Machine-learning estimates, not calculations

crystal; method; work of separation [J/m²]
Fm-3m Th(111) on P4/mmm TiAlN2(001) [rock salt (100)]; ML-predicted r2SCAN+rVV10; 2.1
PrMg₂(111)/Ti₈C₅(0001); ML-predicted r2SCAN+rVV10; 2.9